A fitted model's guesses for real and hypothetical materials

- K4MgU3O12 (Im-3m): ML-r2SCAN density ρ 6.11 g cm⁻³
- SnCeCu2Cl8 (P-1): ML-r2SCAN+rVV10 density ρ 3.62 g cm⁻³
- TiTeO (P-3m1): ML-r2SCAN+rVV10 density ρ 5.57 g cm⁻³
- Ni2AgGe2 (Pm): ML-r2SCAN density ρ 8.63 g cm⁻³